- melt-quenched amorphous Ge13S65Sb11Si11: an ML model of a learned potential dens. 2.56 g/cm³
- Ti4WC5 (space group No. 166), neutral C vacancy, carbon chemical potential at its upper limit: ML-r²SCAN energy of formation -0.05 eV
- Ba2La3Mn15Ga6Au4 (space group No. 123): ML-r²SCAN formation energy from the elements -0.34 eV atom⁻¹
- Mg3Sc2Th3O12 (space group No. 10): ML-r²SCAN formation energy from the elements -3.64 eV atom⁻¹
- CaB2TeO6 (space group No. 2): ML-r²SCAN estimated E_g 3.67 eV
- AgCl (110) [Fm-3m] on a WS2 (0001) [P6_3/mmc] substrate: ML-r²SCAN+rVV10 with HSE06 band edges ΔE_v (AgCl relative to WS2) -0.68 eV
- orthorhombic zirconium tungsten phosphate, Al substitutional on Zr: ML-r²SCAN with HSE06 band edges (remark: further charges may be stable) (0/-) level relative to the valence band maximum 1.73 eV
- Ag3GaI4 (space group P63/mmc): ML-r²SCAN+rVV10 m_h* 0.75 m0
- Si0.9375Ge0.0625/Si0.09375Ge0.90625 heterostructure, strained to Ge0.9Sn0.1 (001): ML-HSE06 + SOC (remark: this method failed a lab check) ΔE_v (Si0.9375Ge0.0625 relative to Si0.09375Ge0.90625) -0.39 eV
- (Sn,V)O_x-inserted amorphous SiO2/HfO2 (inserted cations: 75% Sn, 25% V): ML-r²SCAN (remark: a learned potential made the glass; this method failed a lab check; the HfO2 is largely crystalline) threshold-voltage change (ΔV_TH) -0.080 V
- RbGa(SeO4)2 (space group No. 147): ML-r²SCAN electron effective mass 0.56 m0
- Ba2Zn5Si (space group No. 65): ML-HSE estimated E_g 0.00 eV